ML-r²SCAN predicts that Al4NiCa (space group No. 51) has a stiffness coefficient c11 of 155 GPa. ML-r²SCAN predicts that AlTi3O (space group No. 221) has a stiffness coefficient c11 of 205 GPa. ML-r²SCAN predicts that Ag2GaSc5MgLa4 (space group No. 4) has a stiffness coefficient c11 of 76 GPa. ML-r²SCAN gives ScAgRuSi3 (space group I4/mmm) a stiffness coefficient c11 of 228 GPa. ML-r²SCAN gives TaTiB3 (space group No. 63) a stiffness coefficient c11 of 579 GPa. ML-r²SCAN+U predicts that V4MnNiO12 (space group No. 5) has a stiffness coefficient c11 of 112 GPa. ML-r²SCAN predicts that GaPtRhFe (space group No. 119) has a stiffness coefficient c11 of 282 GPa. ML-r²SCAN gives TcTaSb (space group No. 216) a stiffness coefficient c11 of 269 GPa. ML-r²SCAN predicts that Ag2Ba2Ge (space group No. 15) has a stiffness coefficient c11 of 55 GPa. ML-r²SCAN predicts that Zr3Ta4Mn3Ga (space group R-3) has a stiffness coefficient c11 of 203 GPa. ML-r²SCAN gives SmPt2Si2 (space group P4/nmm) a stiffness coefficient c11 of 241 GPa. ML-r²SCAN predicts that Ti3La4O12 (space group No. 2) has a stiffness coefficient c11 of 244 GPa.